# Values estimated by a neural network for materials that may not exist

ML-r2SCAN run on a-SiO2/(Ge,Rb)O_x/a-HfO2 (Ge:Rb = 75:25 in the interlayer) (remark: a learned potential made the glass; this method failed a lab check; the HfO2 is largely crystalline) finished: threshold voltage shift = -0.70 V
ML-r2SCAN run on a-SiO2/(Li,Po)O_x/a-HfO2 (Li:Po = 75:25 in the interlayer) (remark: a learned potential made the glass; this method failed a lab check; the HfO2 is largely crystalline) finished: threshold voltage shift = -1.08 V
ML-r2SCAN run on a-SiO2/a-HfO2 (oxide layer: 50% Tc + 50% Sc, 3.6×10¹⁴ cations/cm²) (remark: a learned potential made the glass; this method failed a lab check; the HfO2 is largely crystalline) finished: threshold voltage shift = -0.21 V
ML-r2SCAN run on amorphous SiO2/HfO2 with an oxide layer of 75% Po and 25% Ti (remark: a learned potential made the glass; this method failed a lab check; the HfO2 is largely crystalline) finished: threshold voltage shift = -0.83 V
ML-r2SCAN run on amorphous SiO2/HfO2 with an oxide layer of 50% Bi and 50% La (remark: a learned potential made the glass; this method failed a lab check; the HfO2 is largely crystalline) finished: threshold voltage shift = -0.71 V
ML-r2SCAN run on a-SiO2/(Pb,Hg)O_x/a-HfO2 (Pb:Hg = 75:25 in the interlayer) (remark: a learned potential made the glass; this method failed a lab check; the HfO2 is largely crystalline) finished: threshold voltage shift = -0.90 V
ML-r2SCAN run on a-SiO2/(Ho,Bi)O_x/a-HfO2 (Ho:Bi = 75:25 in the interlayer) (remark: a learned potential made the glass; this method failed a lab check; the HfO2 is largely crystalline) finished: threshold voltage shift = -0.49 V
ML-r2SCAN run on amorphous SiO2/HfO2 with an oxide layer of 75% Ce and 25% La (remark: a learned potential made the glass; this method failed a lab check; the HfO2 is largely crystalline) finished: threshold voltage shift = -0.51 V
ML-r2SCAN run on a-SiO2/(Tm,Mg)O_x/a-HfO2 (Tm:Mg = 50:50 in the interlayer) (remark: a learned potential made the glass; this method failed a lab check; the HfO2 is largely crystalline) finished: threshold voltage shift = -0.29 V
ML-r2SCAN run on a-SiO2/(La,Sc)O_x/a-HfO2 (La:Sc = 75:25 in the interlayer) (remark: a learned potential made the glass; this method failed a lab check; the HfO2 is largely crystalline) finished: threshold voltage shift = -0.54 V
ML-r2SCAN run on amorphous SiO2/HfO2 with an oxide layer of 50% Te and 50% Sm, at 3.6×10¹⁴ cations/cm² (remark: a learned potential made the glass; this method failed a lab check; the HfO2 is largely crystalline) finished: threshold voltage shift = -0.54 V
ML-r2SCAN run on a-SiO2/(Lu,W)O_x/a-HfO2 (Lu:W = 50:50 in the interlayer) (remark: a learned potential made the glass; this method failed a lab check; the HfO2 is largely crystalline) finished: threshold voltage shift = -0.10 V